A machine-learned model estimated all of the following values to approximate the stated functional; they are not calculations or measurements. Some random noise has been added.

Modelling the Fe_i defect at the V3Pd (relaxed from COD 1523039)/Ge(110) interface (remark: an idealized interface) with surrogate r2SCAN, one finds that the dopant segregation energy is -2.02 eV.
In the surrogate r2SCAN description of an interstitial Co atom at the buried interface of Li (bcc)-covered Si(001) (remark: an idealized interface), the segregation energy (minimum dopant energy over interface sites minus its energy within the semiconductor) is about -1.1 eV.
In the surrogate r2SCAN description of Cr3Ge on Ge(111) with the Sn_Ge substitutional defect at the interface (remark: an idealized interface), the dopant segregation energy (positive if the dopant prefers the semiconductor interior to every interface site) is about -0.1 eV.
Method: surrogate r2SCAN; property: bulk-to-interface transfer energy (dopant energy at the best interface site minus that in the semiconductor); structure: one Mg atom in place of a host Si atom at the plane of contact between ZrGe2 and SiGe(001) (remark: an idealized interface); value: about -1.7 eV.
The short answer is that the surrogate r2SCAN dopant segregation energy for the C interstitial located at the Ge(001)/ErSi (CrB type) boundary (remark: an idealized interface) is about -3.13 eV.
[surrogate r2SCAN] The interfacial segregation energy for an extra Fe atom between lattice sites at the boundary between Ge(110) and a film of In (remark: an idealized interface) is about -1.63 eV.
Turning to F at an interstitial site at the interface of Si(110) with an overlayer of CaGe (remark: an idealized interface), the surrogate r2SCAN bulk-to-interface segregation energy amounts to -3.5 eV.
Surrogate r2SCAN | the Zn_i defect placed at the Mo-on-Si(001) interface (remark: an idealized interface) | interfacial segregation energy | about -1.5 eV
This section concerns one Fe atom in an interstitial position at the interface of GdSi2 on Si(001) (remark: an idealized interface), whose interface segregation energy in surrogate r2SCAN is about -3.4 eV.
This section concerns interstitial Cl in the interfacial region of HfH2/Si(001) (remark: an idealized interface), whose interfacial dopant segregation energy in surrogate r2SCAN is about -2.5 eV.
Question: For B occupying one Ge site at the interface of Ti (hcp) on Ge(110) (remark: an idealized interface), what is the segregation energy in surrogate r2SCAN? Answer: -0.95 eV.
In this work, the bulk-to-interface segregation energy for the Na interstitial placed at the Pt-on-Si(110) interface (remark: an idealized interface) at the surrogate r2SCAN level is about -2.8 eV.
